Values estimated by a neural network

ML-r2SCAN meta-GGA run on amorphous SiO2/HfO2 with an oxide layer of 75% Tl and 25% Pr (remark: a learned potential made the glass; this method failed a lab check; the HfO2 is largely crystalline) finished: threshold voltage shift = -1.046 V
ML-r2SCAN meta-GGA run on amorphous SiO2/HfO2 with a mixed-oxide dipole layer (75% Ca, 25% Nd) (remark: a learned potential made the glass; this method failed a lab check; the HfO2 is largely crystalline) finished: threshold voltage shift = -0.815 V
ML-r2SCAN meta-GGA run on amorphous SiO2/HfO2 with a mixed-oxide dipole layer (50% Sc, 50% Y) (remark: a learned potential made the glass; this method failed a lab check; the HfO2 is largely crystalline) finished: threshold voltage shift = -0.261 V
ML-r2SCAN meta-GGA run on amorphous SiO2/HfO2 with a mixed-oxide dipole layer (75% Sr, 25% Sc) (remark: a learned potential made the glass; this method failed a lab check; the HfO2 is largely crystalline) finished: threshold voltage shift = -0.958 V
ML-r2SCAN meta-GGA run on amorphous SiO2/HfO2 with an oxide layer of 50% Ba and 50% Lu (remark: a learned potential made the glass; this method failed a lab check; the HfO2 is largely crystalline) finished: threshold voltage shift = -0.869 V
ML-r2SCAN meta-GGA run on amorphous SiO2/HfO2 with a mixed-oxide dipole layer (75% Sn, 25% W) (remark: a learned potential made the glass; this method failed a lab check; the HfO2 is largely crystalline) finished: threshold voltage shift = -0.129 V
ML-r2SCAN meta-GGA run on amorphous SiO2/HfO2 with a mixed-oxide dipole layer (50% Ca, 50% Sn) (remark: a learned potential made the glass; this method failed a lab check; the HfO2 is largely crystalline) finished: threshold voltage shift = -0.467 V
ML-r2SCAN meta-GGA run on amorphous SiO2/HfO2 with a mixed-oxide dipole layer (75% Ta, 25% Dy) (remark: a learned potential made the glass; this method failed a lab check; the HfO2 is largely crystalline) finished: threshold voltage shift = -0.148 V
ML-r2SCAN meta-GGA run on amorphous SiO2/HfO2 with a mixed-oxide dipole layer (75% Ag, 25% Be) (remark: a learned potential made the glass; this method failed a lab check; the HfO2 is largely crystalline) finished: threshold voltage shift = -0.816 V
ML-r2SCAN meta-GGA run on amorphous SiO2/HfO2 with a mixed-oxide dipole layer (50% Na, 50% Tl) (remark: a learned potential made the glass; this method failed a lab check; the HfO2 is largely crystalline) finished: threshold voltage shift = -1.378 V
ML-r2SCAN meta-GGA run on amorphous SiO2/HfO2 with an oxide layer of 50% Dy and 50% Li (remark: a learned potential made the glass; this method failed a lab check; the HfO2 is largely crystalline) finished: threshold voltage shift = -0.677 V
ML-r2SCAN meta-GGA run on amorphous SiO2/HfO2 with a mixed-oxide dipole layer (75% Eu, 25% P) (remark: a learned potential made the glass; this method failed a lab check; the HfO2 is largely crystalline) finished: threshold voltage shift = -0.417 V
ML-r2SCAN meta-GGA run on amorphous SiO2/HfO2 with a mixed-oxide dipole layer (50% Dy, 50% Ta) (remark: a learned potential made the glass; this method failed a lab check; the HfO2 is largely crystalline) finished: threshold voltage shift = -0.175 V
ML-r2SCAN meta-GGA run on amorphous SiO2/HfO2 with a mixed-oxide dipole layer (75% Po, 25% B) (remark: a learned potential made the glass; this method failed a lab check; the HfO2 is largely crystalline) finished: threshold voltage shift = -0.895 V
ML-r2SCAN meta-GGA run on amorphous SiO2/HfO2 with a mixed-oxide dipole layer (50% In, 50% P) (remark: a learned potential made the glass; this method failed a lab check; the HfO2 is largely crystalline) finished: threshold voltage shift = -0.257 V
ML-r2SCAN meta-GGA run on HoO_x-inserted amorphous SiO2/HfO2 (remark: a learned potential made the glass; this method failed a lab check; the HfO2 is largely crystalline) finished: threshold voltage shift = -0.340 V